Estimates for ideal, clean interfaces

Crystal; Functional; Remark; Work of separation W_sep [J/m²]
Li₂Se(111) on top of RbDyS₂(0001); ML-r2SCAN+rVV10; -; 0.27
InGaAs₂(100) [zincblende (110)] on top of ZnCr₂O₄(110); ML-r2SCAN+rVV10; -; 1.36
P6/mmm YCu5(11-21) on Pa-3 RuTe2(100); ML-r2SCAN+rVV10; this method failed a lab check: work of separation; 2.27
MoN(112̄0) on top of Ti₃InN(111); ML-r2SCAN+rVV10; -; 4.96
InP(100) on top of hexagonal MoS₂(0001); ML-r2SCAN+rVV10; -; 0.29
Ti₃Ge(110) on top of FeNi₃(110); ML-r2SCAN+rVV10; -; 4.42
I4/mcm CuAl2(211) on P-3m1 PtSe2(0001); ML-r2SCAN+rVV10; -; 0.85
Ti(101̄0) on top of Tm₂O₂S(011̄1); ML-r2SCAN+rVV10; this method failed a lab check: work of separation; 2.61
Cmcm TaB(111) on F-43m CdTe(110); ML-r2SCAN+rVV10; this method failed a lab check: work of separation; 1.3
PtSb(101̄0) on top of YCu₅(101̄0); ML-r2SCAN+rVV10; -; 2.34
Pt(110) on top of RuAs₂(010); ML-r2SCAN+rVV10; this method failed a lab check: work of separation; 2.9
V₂C(010) on top of TiSi₂(001) [Cmcm]; ML-r2SCAN+rVV10; -; 3.69
film of W(110) on Ca-terminated CaZrO₃(010); ML-r2SCAN+rVV10; this method failed a lab check: a work of adhesion's change between two substrates; 1.49
ZnGa₂O₄(100) on top of MgSiAs₂(101); ML-r2SCAN+rVV10; -; 1.75
AuSn(101̄1) on top of BaZrO₃(100); ML-r2SCAN+rVV10; this method failed a lab check: work of separation; 0.91
YIr₂(111) on top of ZnSiO₃(100); ML-r2SCAN+rVV10; this method failed a lab check: work of separation; 3.26
Ca(110) on top of RuAs₂(010); ML-r2SCAN+rVV10; this method failed a lab check: work of separation; 2.44
I4/mmm In(101) on Pnma Ca2Si(001); ML-r2SCAN+rVV10; this method failed a lab check: work of separation; 1.3
CaO(100) on top of AgGaSe₂(103); ML-r2SCAN+rVV10; -; 0.53
P4/nmm PrOI(001) on P-4m2 HgCdTe2(001) [zincblende (100)]; ML-r2SCAN+rVV10; -; 0.18
HfN(100) on top of α-W(111); ML-r2SCAN+rVV10; -; 3.28
CaTiO₃(010) on top of rhombohedral LaAlO₃(011̄2); ML-r2SCAN+rVV10; -; 2.22
PtSi(011) on top of Pt₂Si(101); ML-r2SCAN+rVV10; -; 2.45
BaMoO₄(112) on top of CdCN₂(112̄0); ML-r2SCAN+rVV10; -; 0.74